Surrogate-model predictions

compound; theory; remark; work of separation W_sep [J m-2]
P63/mmc Zn(10-10)/C2/c LuNbO4(110) stack; estimated r2SCAN+rVV10; this method failed a lab check: work of separation; 0.78
I41/amd WB(001)/P6/mmm NdGa2(0001) stack; estimated r2SCAN+rVV10; -; 3.42
Pm-3m FeCo(110)/Pm-3m CoAl(110) stack; estimated r2SCAN+rVV10; -; 5.09
Pm-3m TmIn3(111) on Fm-3m Cs2SnCl6(111); estimated r2SCAN+rVV10; this method failed a lab check: work of separation; 0.72
Pnma Ru2Si(010) on Pm-3m TiIr3(110); estimated r2SCAN+rVV10; -; 5.21
I41/amd Sn(101)/Pmmn RuB2(001) stack; estimated r2SCAN+rVV10; -; 2.77
Pbam Ru5Si3(110)/P63/mmc Ti2AlC(0001) stack; estimated r2SCAN+rVV10; -; 5.12
In(101) on a W2C(101) substrate; estimated r2SCAN+rVV10; this method has passed no lab check, and failed one on pairs that react; 2.55
Pm-3n Cr3Si(110) on Fm-3m ScS(100); estimated r2SCAN+rVV10; -; 2.99
P4/mbm YB4(001) on Fd-3m LuRh2(100); estimated r2SCAN+rVV10; -; 4.57
P-3m1 Sb2Te(0001)/Pm-3m LuMg(110) stack; estimated r2SCAN+rVV10; -; 1.52
P63/mmc K3P(10-10)/R-3c NaNO3(10-11) stack; estimated r2SCAN+rVV10; -; 0.5
Pm-3m LaCd(110)/Cmcm BaPd(010) stack; estimated r2SCAN+rVV10; -; 1
P63mc ZnS(0001)B/R-3m CdCl2(0001) stack; estimated r2SCAN+rVV10; -; 0.23
Ni(111) on a PbO(001) substrate; estimated r2SCAN+rVV10; this method failed a lab check: a work of adhesion's change between two substrates; 1.13
TiN(001) on a TiO2-terminated BaTiO3(001) substrate; estimated r2SCAN+rVV10; this method failed a lab check: a work of adhesion's change between two substrates; 1.8